Surrogate-model predictions

TlF(100) on CaMoO4(001) | ML-estimated r2SCAN+rVV10 | work of separation 0.4 J/m²
AgMg(110) on YSi(111) (CrB structure) | ML-estimated r2SCAN+rVV10 (remark: this method has passed no lab check, and failed one on pairs that react) | work of separation 1.6 J/m²
WC(11-20) on KErTe2(11-20) | ML-estimated r2SCAN+rVV10 (remark: this method failed a lab check: work of separation) | work of separation 1.6 J/m²
I4/mmm Gd2BiO2(001) on P4/nmm SmSF(001) | ML-estimated r2SCAN+rVV10 (remark: this method failed a lab check: work of separation) | work of separation 2.4 J/m²
Rh(100) on Fe(100) | ML-estimated r2SCAN+rVV10 | work of separation 4.8 J/m²
BaAg5(0001) on Pr(0001) | ML-estimated r2SCAN+rVV10 | work of separation 2 J/m²
NbRu(110) on MgO(100) | ML-estimated r2SCAN+rVV10 (remark: this method failed a lab check: work of separation) | work of separation 1.2 J/m²
F-43m SiC(111)B on Fm-3m PrN(100) | ML-estimated r2SCAN+rVV10 | work of separation 2.4 J/m²